Estimated by a model fitted to DFT

Q: What does ML-estimated r2SCAN+rVV10 give for K(110) deposited on N-terminated tungsten carbide-type TaN(10−12) (remark: this method has passed no lab check, and failed one on pairs that react)?
A: The ideal work of separation (W_sep) is 1.32 J/m2.

Q: What does ML-estimated r2SCAN+rVV10 give for CoAl(110) [Pm-3m]/Co2MnGa(111) [Fm-3m]?
A: The separation work is 4.33 J/m2.

Task: estimate the ML-estimated r2SCAN+rVV10 result for YB4(001) [P4/mbm]/MgAg(100) [Pm-3m].
Answer: separation work 2.54 J/m2

Task: estimate the ML-estimated r2SCAN+rVV10 result for Fm-3m Al(111) on Fd-3m Co3O4(111) (remark: this method failed a lab check: work of separation).
Answer: separation work 3.79 J/m2

Q: What does ML-estimated r2SCAN+rVV10 give for Pm-3n Nb3Ge(111) on R-3m Bi2GeTe4(0001) (remark: this method failed a lab check: work of separation)?
A: The separation work is 2.18 J/m2.

Task: estimate the ML-estimated r2SCAN+rVV10 result for SrMg(100) [Pm-3m]/ErMg(110) [Pm-3m].
Answer: separation work 1.54 J/m2

Q: What does ML-estimated r2SCAN+rVV10 give for LaMg3(111) [Fm-3m]/TiO2(101) [P42/mnm] (remark: this method failed a lab check: work of separation)?
A: The separation work is 2.18 J/m2.

Q: What does ML-estimated r2SCAN+rVV10 give for MgAl2O4(110) [Fd-3m]/KTaO3(110) [Pm-3m]?
A: The separation work is 2.7 J/m2.

Task: estimate the ML-estimated r2SCAN+rVV10 result for ZrSi(001) [Cmcm]/Al(111) [Fm-3m].
Answer: separation work 2.44 J/m2

Task: estimate the ML-estimated r2SCAN+rVV10 result for Ru5Si3(010) [Pbam]/SrO(100) [Fm-3m] (remark: this method failed a lab check: work of separation).
Answer: separation work 1.16 J/m2

Task: estimate the ML-estimated r2SCAN+rVV10 result for Y3Ge5(010) [Fdd2]/Pd(100) [Fm-3m].
Answer: separation work 3.52 J/m2

Q: What does ML-estimated r2SCAN+rVV10 give for ScSi(001) [Cmcm]/Zr5Te4(110) [I4/m]?
A: The separation work is 1.28 J/m2.